Crystal, Space group, Method, Estimated band gap Eg [eV]
VCu2Au3, P4/mmm, ML-r2SCAN, 0.0